Rough figures, taken from calculations and perturbed at random

Calculations on Zr-vacancy-assisted migration of Zr-site Al in monoclinic ZrO2 (q=-5) with approximate HSE06 (remark: The guest and the vacancy have formal charges of one sign, so they may repel, and be kept together only by the definition) yield a migration barrier E_m in the [0 0 1] direction of 1.89 eV. With approximate HSE06, we obtain for a vacancy–S defect pair (Vac_O–S_O) in alpha-quartz SiO2 a binding energy of the complex for neutral defects (isolated defects minus complex) of 0.09 eV. Calculations on C on B's site next to a vacancy of N in BN (F-43m) with approximate HSE06 (remark: C_B–v_N can rearrange into a lower defect) yield a (2+/+) double donor level above the valence band of 2.55 eV. Calculations on a Cl–C defect pair (Cl_O–C_O) in beta-Ga2O3 with approximate HSE06 yield a (+/−) transition level above the valence band of 2.96 eV.